Estimated by a model fitted to DFT

According to estimated r2SCAN+rVV10, Cu$_3$Au(110) grown on LaRu$_2$(110) has a work of separation of 3.5 J/m².